Properties predicted by machine learning for known or invented materials (not first-principles results)

ML-r2SCAN meta-GGA run on ScMnSi2 in Pmmn finished: ω_p = 2.31 eV
ML-r2SCAN meta-GGA run on UVS3 in No. 62, neutral vacancy on the U sublattice, U-rich growth conditions finished: formation enthalpy = 4.27 eV